Surrogate-model predictions for materials that may not exist (not simulated directly).

orthorhombic Zn2Li9GeBO10 [#31] | ML-r2SCAN | m_h*: 5.3 mₑ
Ba5BiSbTeO [P-31m] | ML-r²SCAN+rVV10 | estimated energy band gap: 1.00 eV
ZrPtGe(100)/Y2MoO6(100) interface | ML-r²SCAN+rVV10 with HSE06 band edges (remark: this method failed a lab check) | electron injection barrier: 0.32 eV
amorphous In57Zn32Co11 oxide | ML-r²SCAN+rVV10 (remark: a learned potential made the glass) | Young's modulus E: 103 GPa